Machine-learning estimates, not calculations

Within estimated r2SCAN+rVV10, CuAu(101) on NiSi2(111) (fluorite structure) (remark: this method has passed no lab check, and failed one on pairs that react) is found to have an interfacial cleavage energy of 2.58 J m⁻².

a Pt2Si(112)/MoC(10-10) stack was studied in estimated r2SCAN+rVV10, where its work of separation (WoS) equals 3.29 J m⁻².